Estimates, from a fitted model

Columns: ML-estimated volume per atom [Å³]; ML-estimated heat of formation [eV/atom]; ML-estimated fusion temperature [K]; ML-estimated hardness [HV]
AsH8CSBr3O4: 14.5 -0.70 380 86
Ta3CrSi3H9O3 (P21/m): 10.7 -0.76 910 534
Ho3GaNiS7: 19.9 -1.71 1600 513
VCoAs: 12.9 -0.46 1500 774
Tl11I9: 39 -0.59 670 27.0
Ce2Zn2Rh5: 16.8 -0.70 1500 483
Si2H6B3Cl4: 16.1 -0.54 350 126
Sc4CuSi5O17 (P21/m): 11.7 -3.29 1900 1099
Sr5As3Br: 30 -1.50 1700 223
CsAlW2O8 (P-3m1): 17.7 -2.50 1400 609
NaB6P4Br6O8: 21 -1.54 620 351
K2H2Pd3O5: 14.1 -1.07 960 338
SrLa2TiO6: 14.2 -3.58 2400 702
Fe1.5Ni1.5P (I-4): 11.3 -0.42 1300 593
CaCu2B2O6: 11.3 -2.17 1500 701
K2Cd(SO4)2: 13.9 -1.89 1100 196
TlSn2P2O7: 16.5 -2.00 890 363
DySc: 28 -0.09 1600 63
Ge4Nd4O22V5: 12.1 -2.77 1800 947
KBrO2F2: 17.4 -1.14 490 84
CdFeCl4 (P-1): 24 -1.23 790 93
MnH9N2I3O2: 15.0 -0.73 570 84
VH20C20S12Br6: 15.0 -0.08 520 163
ZrCuSn: 18.6 -0.48 1600 398